Estimates, from a fitted model

Columns: ML-estimated polycrystalline bulk modulus [gigapascals]; ML-estimated volume per atom [Å³]; ML-estimated Debye temperature Θ_D [K]; ML-estimated modulus of rigidity [GPa]; ML-estimated thermal conductivity [W/(cm K)]
SrMgSn0.75Ge0.25 is 41 29 281 30 0.014
CsNbO7Te2 is 38 17.3 265 27 0.010
Immm Nd2Zr2Al is 61 26 231 28 0.071
Al6P is 80 18.2 465 40 0.34
B2Fe4O9 is 190 9.4 618 80 0.10
NbV2 is 180 15.3 319 40 0.14
tetragonal PAsS (P4/nmm) is 15 24 212 11 0.050
La4Ir2O is 80 25 168 24 0.009